A fitted model's guesses (not first-principles results)

When amorphous Mg57Al43 oxynitride with 5% N is calculated with ML-r2SCAN+rVV10 (remark: a learned potential made the glass), the density (d) is 2.99 g cm⁻³.
We ran ML-r2SCAN+rVV10 on amorphous Sn62Zn14Zr13In11 oxide (remark: a learned potential made the glass) and found that its density (d) is 6.37 g cm⁻³.
When glassy Hf0.65Si0.14Te0.13Ca0.08OxNy (N/(N+O) = 0.22) is calculated with ML-r2SCAN+rVV10 (remark: a learned potential made the glass), the density (d) is 7.67 g cm⁻³.
We ran ML-r2SCAN+rVV10 on glassy Si0.64Y0.36OxNy (N/(N+O) = 0.5) (remark: a learned potential made the glass) and found that its density (d) is 3.82 g cm⁻³.
When melt-quenched amorphous Co26Nb36Ni28W10 is calculated with ML-r²SCAN (remark: a learned potential made the glass), the density (d) is 10.06 g cm⁻³.
We ran ML-r2SCAN+rVV10 on glassy Sc0.52Ta0.48O1.98 (remark: a learned potential made the glass) and found that its density (d) is 6.28 g cm⁻³.
When amorphous Ga56Y31Al13 oxide is calculated with ML-r2SCAN+rVV10 (remark: a learned potential made the glass), the density (d) is 4.94 g cm⁻³.
We ran ML-r2SCAN+rVV10 on glassy B0.78Hf0.18Ge0.04OxNy (N/(N+O) = 0.18) (remark: a learned potential made the glass) and found that its density (d) is 3.66 g cm⁻³.